Properties predicted by machine learning for possibly hypothetical materials:

We ran ML-r2SCAN on InZn12 (#139) and found that its interband contribution to ε_2 at 1.5 eV is 42.2.

We ran ML-r2SCAN on Ga2CuNi3Zr2 (#156) and found that its E_coh is 4.91 eV/atom.

When In4HgAs4S (#160) is calculated with ML-r2SCAN+rVV10, the average phonon frequency is 147 cm⁻¹.

We ran ML-r2SCAN on PtNi2Co12Mg (#6) and found that its solar absorptance of an opaque sample is 30.5 %.

We ran ML-r2SCAN on Nb2Lu6C7 (#14) and found that its N(E_F) is 0.248 per eV per atom.

We ran ML-r2SCAN on Sm2In2NiPt5 (Cmcm) and found that its Debye temperature Θ_D based on the mean phonon frequency ⟨ω⟩ is 216 K.

When VPr2Sr4K2O15 (#10) is calculated with ML-r2SCAN+U shifted to the HSE06 gap, the long-wavelength index of refraction is 1.83.

When a neutral missing N atom (VN) in Al2Ca3Sr2Si5N12 (#14) is calculated with ML-r2SCAN+rVV10, the net magnetic moment of the vacancy supercell relative to the pristine supercell is 0.996 μ_B.

When Cd2TeSe (I-42d) (at 300 K) is calculated with ML-r2SCAN+rVV10, the volumetric heat capacity at constant volume is 1.28 MJ/(m³ K).

When BiTlCs2S3 (#62) is calculated with ML-HSE06, the estimated minimum direct band gap with spin-orbit coupling is 2.15 eV.

We ran ML-r2SCAN+U shifted to the HSE06 gap on VNiTeO6 (#102) and found that its Δn(λ → ∞) is 0.142.

We ran ML-r2SCAN+rVV10 on glassy In12Sb5Te83 (remark: a learned potential made the glass) and found that its ⟨CN⟩ is 2.7.

When Ti5Sc5Ge2Sb4 (#166) is calculated with ML-r2SCAN (remark: probably metallic, and in good metals electrons carry most of the heat), the minimum lattice thermal conductivity κ_min is 0.89 W/m-K.

When AuCu3S2 (#166) is calculated with ML-DD-r2SCANH with spin-orbit coupling, the smallest vertical gap relative to the band gap E_g, both from DD-r2SCANH is 0.032 eV.

We ran ML-r2SCAN on TaAg3Te4 (#215) and found that its refractive index n is 2.60.

We ran ML-r2SCAN+rVV10 and r2SCAN on Mg2PtSe2S (#36) and found that its stiffness coefficient c13 is 52 GPa.

We ran ML-r2SCAN shifted to the HSE06 gap with spin–orbit coupling on Zn2Ca2BaAs2O10 (#186) and found that its Δn(589 nm) is 0.0120.

We ran ML-r2SCAN shifted to the HSE06 gap on TaNa7O6 (#146) and found that its n(589 nm) is 1.74.

When a P6/mmm TiB2(0001)/P42/mnm TaO2(100) junction is calculated with ML-r2SCAN+rVV10, the Φ(TiB2) − Φ(TaO2) is 0.65 eV.

When PdMnLi4O6 (#5) is calculated with ML-r2SCAN+U, the energy difference from the first conduction band to the next with the same spin is 0.11 eV.

We ran ML-r2SCAN+rVV10 shifted to the HSE06 gap on Li6RbCsBr8 (#31) and found that its long-wavelength index of refraction is 1.67.

We ran ML-r2SCAN on Hf2Mg28ScAl (P4/nmm) and found that its ν is 0.242.

We ran ML-r2SCAN on GaV2Si (#38) and found that its ratio of bulk modulus to shear modulus is 1.54.

We ran ML-r2SCAN on Hg2Ti5C3 (#166) and found that its interband contribution to ε_2 at 5 eV is 10.7.